# Surrogate-model predictions for real and hypothetical materials (not first-principles results)

Compound; Space group; Functional; Remark; Result
BaNi2Al9; I41/amd; ML-r2SCAN; -; plasma frequency 3.39 eV
Al27NP26; F-43m, No. 216; ML-HSE06; -; estimated band gap 2.04 eV
CaAu(BF4)F6; P212121; ML-r2SCAN+rVV10; -; formation energy -2.47 eV per atom
InLi2Mg; F-43m, No. 216; ML-r2SCAN; -; formation energy -0.28 eV per atom
Zr5Te4(110)/AlP(100) contact, fit 2; -; ML-r2SCAN+rVV10 with HSE06 band edges; this method failed a lab check; electron barrier 0.63 eV
LaSrGa6; P4/mmm; ML-r2SCAN; -; formation energy -0.47 eV per atom
Bi3Cr2O12Y3(110) slab; Ia-3d, No. 230; ML-r2SCAN; -; ionization potential 4.29 eV
Li5Se4Y; Immm, No. 71; ML-r2SCAN; -; mean electron effective mass 0.52 electron masses